Properties predicted by machine learning for possibly hypothetical materials:

Q: What does ML-DFT-r2SCAN give for Pt₈Ge₂B in C2/m, monoclinic?
A: The plasma frequency is 4.11 eV.

Task: estimate the ML-r2SCAN, from the Fermi surface result for GaMo₂C in P6₃/mmc, hexagonal.
Answer: mean plasma frequency 5.24 eV

Task: estimate the ML-DFT-r2SCAN result for Ca4Zn8Ni9Pd3 in Pmmm.
Answer: plasma frequency 3.56 eV

Task: estimate the ML-DFT-r2SCAN result for Nb₂ZrC in Cmmm, orthorhombic.
Answer: plasma energy in r2SCAN 4.33 eV

Q: What does ML-DFT-r2SCAN give for Gd₄GeO₂ in Cmcm, orthorhombic?
A: The plasma frequency is 2.09 eV.

Task: estimate the ML-DFT-r2SCAN result for Ni₁₂WAs₃ in P4/mmm, tetragonal.
Answer: plasma frequency 2.99 eV

Q: What does ML-r2SCAN+rVV10 give for Y2Sn3Sb in Amm2?
A: The plasma frequency is 4.48 eV.

Task: estimate the ML-DFT-r2SCAN result for CoNb₂ in I4/mcm, tetragonal.
Answer: plasma frequency 3.45 eV

Task: estimate the ML-DFT-r2SCAN result for TlTi2OTe2 in P4/mmm.
Answer: plasma frequency 2.00 eV

Q: What does ML-DFT-r2SCAN give for MgCa₅Sr₂ in I4/mmm, tetragonal?
A: The plasma frequency is 2.99 eV.

Task: estimate the ML-DFT-r2SCAN result for PdRhRu in P4/nmm, tetragonal.
Answer: plasma frequency 6.70 eV

Task: estimate the ML-DFT-r2SCAN result for IrCoNb in P6₃/mmc, hexagonal.
Answer: plasma frequency 3.34 eV

Task: estimate the ML-DFT-r2SCAN result for Eu₃AsO₆ in R-3, rhombohedral.
Answer: plasma frequency 0.40 eV

Q: What does ML-r2SCAN+rVV10 give for Bi₅Au₂Sr₄ in P2/m, monoclinic?
A: The plasma frequency is 3.92 eV.

Task: estimate the ML-DFT-r2SCAN result for Hf2ZrIr in Cmcm.
Answer: plasma frequency 3.27 eV

Task: estimate the ML-r2SCAN+rVV10 result for La9Ce3Ta2N2 in P1.
Answer: plasma frequency 1.38 eV

Task: estimate the ML-DFT-r2SCAN result for Zn₅Mn₂ in C2/c, monoclinic.
Answer: plasma frequency 3.18 eV

Task: estimate the ML-DFT-r2SCAN result for Pd13S3 in P-4m2.
Answer: plasma frequency 2.61 eV

Q: What does ML-DFT-r2SCAN give for SnGaAu in P-1, triclinic?
A: The plasma frequency is 6.13 eV.

Q: What does ML-DFT-r2SCAN give for Cu₇CoMg₁₆ in Pmmm, orthorhombic?
A: The plasma frequency is 4.47 eV.

Q: What does ML-DFT-r2SCAN give for Ag₂Sr₅ in C2/c, monoclinic?
A: The plasma frequency is 2.18 eV.

Task: estimate the ML-DFT-r2SCAN result for ZnRh₁₂Y₄ in Pmm2, orthorhombic.
Answer: plasma frequency 3.34 eV

Task: estimate the ML-DFT-r2SCAN result for Th₂Se₃ in P-4m2, tetragonal.
Answer: plasma frequency 2.86 eV

Task: estimate the ML-DFT-r2SCAN result for Zn₄Cu₂Pd in I4/mmm, tetragonal.
Answer: plasma frequency 6.87 eV